Rough figures, taken from calculations and perturbed at random

approximate HSE06 predicts that substitutional N on the O sublattice next to a vacancy on the O site in Hf0.5Zr0.5O2 in hafnia's polar orthorhombic form, with Hf and Zr in alternate (001) planes (remark: N_O–v_O(+5) may not be converged; a level of N_O–v_O may be missing) has a pair binding energy (N_O(+3) + v_O(+2) → N_O–v_O(+5)) of -0.13 eV. approximate HSE06 gives a complex of Hf at an Y site and interstitial H in cubic Y2O3 (Ia-3) a E_B (neutral) of 3.65 eV. approximate HSE06 gives gallium substituting for silicon paired with substitutional gallium on the silicon sublattice in low quartz (SiO2) a binding energy associated with Ga_Si(0) + Ga_Si(0) → Ga_Si–Ga_Si(0) of 0.63 eV. approximate HSE06 predicts that a nearest-neighbor pair of P in place of one N atom and C substituting for Ga in wurtzite GaN (P63mc) (remark: C_Ga–P_N(+1) can rearrange into a lower defect; C_Ga–P_N can rearrange into a lower defect) has a binding energy (positive if they attract) (C_Ga(+1) + P_N(0) → C_Ga–P_N(+1)) of 1.85 eV. approximate HSE06 gives Zr in place of one Hf atom next to a F_i interstitial in m-HfO2 (remark: Zr_Hf–F_i(+1) can rearrange into a lower defect; Zr_Hf–F_i can rearrange into a lower defect; F_i(+1) can rearrange into a lower defect; F_i can rearrange into a lower defect) a binding energy (positive if they attract) (Zr_Hf(0) + F_i(+1) → Zr_Hf–F_i(+1)) of 0.17 eV. approximate HSE06 predicts that C on O's site next to Ca on Ga's site in beta-Ga2O3 (C2/m) has a binding energy in the neutral charge state of 2 eV. approximate HSE06 gives S on P's site next to a vacancy of In in zinc-blende InP (remark: S_P–v_In(+1) can rearrange into a lower defect; S_P–v_In can rearrange into a lower defect; v_In(0) can rearrange into a lower defect; the host may rearrange around v_In(0); v_In can rearrange into a lower defect) a pair binding energy (S_P(+1) + v_In(0) → S_P–v_In(+1)) of 0.37 eV. approximate HSE06 gives zinc in place of one aluminum atom beside an oxygen atom occupying a nitrogen site in wurtzite AlN a binding energy (positive if they attract) (Fermi level at mid-gap) of 0.82 eV. approximate HSE06 predicts that a single B atom replacing N paired with a vacancy left by a missing N atom at nearest-neighbour distance in bulk hexagonal BN has a binding energy associated with B_N(0) + v_N(+1) → B_N–v_N(+1) of 0.7 eV. approximate HSE06 gives the O interstitial and the O_N substitutional defect side by side in β-Si3N4 a pair binding energy at total charge 0 of 1.89 eV. approximate HSE06 predicts that a Zr atom occupying a Sc site beside Mg replacing a Sc atom in C-type Sc2O3 has a complex binding energy with E_F at the conduction band's bottom of -0.08 eV. approximate HSE06 gives a vacant Sb site paired with an interstitial H atom at nearest-neighbour distance in zinc-blende GaSb (F-43m) (remark: v_Sb–H_i can rearrange into a lower defect; v_Sb can rearrange into a lower defect) a binding energy at E_F = the valence band's top of 1.49 eV. approximate HSE06 gives P occupying one Ge site next to N occupying one Ge site in diamond-cubic Ge (Fd-3m) a binding energy (positive if they attract) (N_Ge(-1) + P_Ge(+1) → N_Ge–P_Ge(0)) of 0.9 eV. approximate HSE06 predicts that C substituting for O paired with Ca replacing an Al atom in alpha-Al2O3 (R-3c) (remark: the host may rearrange around C_O–Ca_Al(+3); C_O(+4) may not be converged) has a pair binding energy (C_O(+4) + Ca_Al(-1) → C_O–Ca_Al(+3)) of 2.93 eV. approximate HSE06 gives a complex of a single Se atom replacing S and Ti at a site normally held by Mo at nearest-neighbour separation in 2H-MoS2 (P63/mmc) a binding energy (positive if they attract) (Fermi level at the valence band's top) of 0.25 eV. approximate HSE06 predicts that a nearest-neighbor pair of Ga at a Zn site and an Al atom occupying a Zn site in wurtzite ZnO has a defect-pair binding energy for Al_Zn(+1) + Ga_Zn(+1) → Al_Zn–Ga_Zn(+2) of -0.62 eV. approximate HSE06 gives gallium on the silicon site paired with substitutional tin on the germanium sublattice in SiGe, ordered as zinc blende (the real alloy is random) (remark: Sn_Ge(0) can rearrange into a lower defect) a fixed-charge binding energy for Ga_Si(-1) + Sn_Ge(0) → Ga_Si–Sn_Ge(-1) of -0.24 eV. approximate HSE06 gives Si on Al's site next to interstitial H in rhombohedral LaAlO3 (remark: Si_Al–H_i(+2) is lower with its parts further apart) a defect-pair binding energy for Si_Al(+1) + H_i(+1) → Si_Al–H_i(+2) of -0.45 eV. approximate HSE06 predicts that tin in place of one silicon atom beside a C_Si substitution in c-Si has a neutral binding energy of 0.31 eV. approximate HSE06 predicts that yttrium at a zirconium site next to a vacant oxygen site in monoclinic ZrO2 (P21/c) has a binding energy (positive if they attract) (Y_Zr(-1) + v_O(+1) → Y_Zr–v_O(0)) of 0.71 eV. approximate HSE06 predicts that Al on the In site paired with a Si_In substitution in bixbyite In2O3 (remark: the host may rearrange around Al_In–Si_In(+3)) has a binding energy at E_F = the host's own trapped hole's level of 0.74 eV. approximate HSE06 gives a V_O vacancy beside a fluorine atom occupying an oxygen site in rock-salt MgO a binding energy (positive if they attract) (between neutral defects) of 0.75 eV. approximate HSE06 predicts that the Si_C-V_C complex in diamond (C) has a binding energy (positive if they attract) (Si_C(0) + v_C(+1) → Si_C–v_C(+1)) of 4.21 eV. approximate HSE06 predicts that the Y_Ti-Y_Ti complex in anatase (TiO2) has a binding energy (positive if they attract) (Y_Ti(-1) + Y_Ti(-1) → Y_Ti–Y_Ti(-2)) of -0.08 eV. approximate HSE06 gives the first-neighbour pair formed by one Zn atom in place of a host Ga atom and the N-on-O substitution in crystalline InGaZnO4, with Ga and Zn ordered in rows (remark: N_O–Zn_Ga(+3) may not be converged; N_O(+4) may not be converged) an association energy for N_O(+4) + Zn_Ga(-1) → N_O–Zn_Ga(+3) of 1.67 eV. approximate HSE06 gives the C_As-N_As pair in zinc-blende GaAs an equilibrium binding energy at mid-gap of -0.46 eV. approximate HSE06 predicts that the Y_Ca-F_i complex in CaF2 (Fm-3m) has a charge-neutral pair binding energy of 7.62 eV.